Surrogate-model predictions

C migration by the vacancy mechanism in Al2O3 [R-3c] (corundum, on O's site, paired with a vacancy of O, charge +2) was studied in ML-estimated r2SCAN, where its diffusion barrier equals 2.58 eV. Ag on Ga's site next to B on In's site in crystalline InGaZnO4, with Ga and Zn ordered in rows was studied in surrogate HSE06, where its Fermi-level-dependent binding energy at mid-gap equals 0.65 eV. C on the Ga site next to W on the Ga site in wurtzite GaN was studied in ML-estimated HSE06, where its binding energy (positive if they attract) (Fermi level at mid-gap) equals 0.16 eV. Ca on Zn's site next to a vacancy of Zn in wurtzite ZnO was studied in ML-HSE06 (remark: shallow levels aren't counted), where its transition level above valence band (-1/-2) equals 1.2 eV. Within estimated r2SCAN, substitutional Zn on the Zr sublattice diffusing with a Zr vacancy in the -6 charge state in ZrO2 (monoclinic) is found to have a kinetic barrier to long-range diffusion of 2.11 eV. Ca on the Ga sublattice next to a single Al atom replacing Ga in zinc-blende GaAs [F-43m] was studied in ML-HSE06, where its binding energy (positive if they attract) (Al_Ga(0) + Ca_Ga(-1) → Al_Ga–Ca_Ga(-1)) equals 0.01 eV. Within ML-estimated HSE06, a nearest-neighbor pair of an extra, interstitial Ni atom and an extra, interstitial H atom in wurtzite AlN [P63mc] (remark: shallow levels aren't counted) is found to have an energy of the +2/+1 transition above the valence band top of 1.45 eV. Within ML-predicted HSE06, a single Ta atom replacing Hf in the first coordination shell of a single Fe interstitial in HfO2 [Pca21] (remark: shallow levels aren't counted) is found to have a position of the -3/-4 level above the VBM of 5.62 eV. Mobile interstitial Ge with charge 0 in TiO2 [I41/amd] (anatase) was studied in ML-r2SCAN, where its migration barrier equals 1.03 eV. The nearest-neighbour configuration of Ga occupying one Mo site and one Zn atom in place of a host Mo atom in 2H-MoS2 [P63/mmc] was studied in ML-HSE06, where its binding energy for E_F pinned at the conduction band's bottom equals -1.58 eV. Within ML-HSE06, the first-neighbour pair formed by the Sn-on-Sr substitution and the Sn_Sr substitutional defect in tetragonal SrTiO3 [I4/mcm] is found to have a binding energy (attraction positive) for Sn_Sr(0) + Sn_Sr(0) → Sn_Sr–Sn_Sr(0) of 0.18 eV. Ge migration by the interstitial mechanism in Sc2O3 [Ia-3] (bixbyite, charge 0) was studied in ML-estimated r2SCAN, where its migration barrier equals 1 eV. Ti on the Hf sublattice as a nearest neighbour of Mn occupying one Hf site in HfZrO4 [Pc] (an ordered alloy) was studied in estimated HSE06 (remark: shallow levels aren't counted), where its location of ε(+1/0) above the valence band edge equals 1.05 eV. Hf_Si + V_Si complex, q = +1 in SiC [F-43m] (3C) was studied in estimated HSE06, where its migration barrier equals 6.19 eV. C in place of one O atom paired with Li on the Be site in wurtzite BeO was studied in ML-estimated HSE06, where its binding energy in the neutral charge state equals 3.25 eV. Within ML-estimated HSE06, one Cu atom in an interstitial position paired with the Be_Si substitutional defect at nearest-neighbour distance in alpha-quartz SiO2 [P3221] is found to have a pair binding energy for a Fermi level at mid-gap of 3.26 eV.